crystal  space group  theory  energy spacing of the two uppermost valence bands [eV]
ReCa2NaO6  Fm-3m, #225  ML-DFT (r2SCAN)  0.009